Estimates, from a fitted model

For each compound: ML-estimated thermal conductivity κ [W/(m K)]; ML-estimated highest phonon frequency [cm⁻¹]
niobium molybdenum sulfide Nb<sub>4</sub>MoS<sub>8</sub> 4.22, 438
nickel barium rhenium oxide Ni<sub>0.3</sub>Ba<sub>0.7</sub>Re<sub>2</sub>O<sub>8</sub> 2.20, 1016
CaSiSe<sub>3</sub> 1.28, 494
Rb<sub>2</sub>S<sub>9</sub>Ge<sub>4</sub> [P-3c1, No. 165] 1.30, 448
hafnium selenide HfSe<sub>5</sub> 3.38, 280
Bi(SbF<sub>6</sub>)F<sub>2</sub> 1.04, 672
In<sub>6</sub>GaAs<sub>5</sub>P<sub>2</sub> 6.3, 322
aluminum thallium ruthenium selenide Al<sub>2</sub>Tl<sub>2</sub>RuSe<sub>6</sub> 0.64, 409
cadmium germanide Cd<sub>2</sub>Ge 12.1, 144
lithium zinc fluoride LiZnF<sub>3</sub> 3.65, 546
Al-Ir compound Al<sub>2</sub>Ir 51, 397
cesium cobalt selenide Cs<sub>2</sub>CoSe<sub>2</sub> 0.84, 267
Ho2CdIn12Ge11 13.0, 227
Bi4OsS8 0.93, 330
NbCu<sub>3</sub>Se<sub>0.56</sub>S<sub>3.44</sub> 2.82, 435
sodium zinc hydride NaZnH<sub>3</sub> 2.18, 1586